Output of a DFT surrogate for possibly hypothetical materials (not simulated directly).

Zr3O(10-11) (R-3c) on top of LaCuOS(001) (P4/nmm); ML-r²SCAN+rVV10; shortest distance across 2.35 Å
CoAl(110) (Pm-3m) on top of Mg2Sn(110) (Fm-3m); ML-r²SCAN+rVV10; shortest distance across 2.55 Å
CuNbO3(110) (C2/m) on top of SiB3(010) (Imma); ML-r²SCAN+rVV10; shortest distance across 1.55 Å
Fm-3m Au(111) on Fd-3m ScNi2(110); ML-r²SCAN+rVV10; shortest distance across 2.52 Å
PtSe2(0001) (P-3m1) on top of DyH2(111) (Fm-3m); ML-r²SCAN+rVV10; shortest distance across 2.69 Å
Ti3Ge(110) (I-4) on top of Gd2BiO2(001) (I4/mmm); ML-r²SCAN+rVV10; shortest distance across 2.78 Å
Ni3Se2(10-11) (R32) on top of BaMg2As2(0001) (P-3m1); ML-r²SCAN+rVV10; shortest distance across 2.41 Å
Y5Ge3(0001) (P6_3/mcm) on top of MoGe2(001) (Pnma); ML-r²SCAN+rVV10; shortest distance across 2.65 Å
Nb5Te4(110) (I4/m) on top of Co2Al9(001) (P2_1/c); ML-r²SCAN+rVV10; shortest distance across 2.51 Å
PdCoO2(01-15) (R-3m) on top of TiSe2(0001) (P-3m1); ML-r²SCAN+rVV10; shortest distance across 2.41 Å
MgPdF6(01-12) (R-3) on top of Ca3PN(110) (Pm-3m); ML-r²SCAN+rVV10; shortest distance across 2.10 Å
Cm AlGa3N4(010) [wurtzite (11-20)] on P42/nmc HfO2(001); ML-r²SCAN+rVV10; shortest distance across 1.80 Å
MoN(11-20) (P6_3mc) on top of LaRu2(111) (Fd-3m); ML-r²SCAN+rVV10; shortest distance across 2.05 Å
LiCl(100) (Fm-3m) on top of CuGaTe2(110) (I-42d); ML-r²SCAN+rVV10; shortest distance across 2.88 Å
Fd-3m Ti2C(110) on Imma Ca3GeO(121); ML-r²SCAN+rVV10; shortest distance across 2.33 Å
Co2AlSi2(01-11) (P-3m1) on top of Cu2ZnGeS4(001) (I-42m); ML-r²SCAN+rVV10; shortest distance across 2.24 Å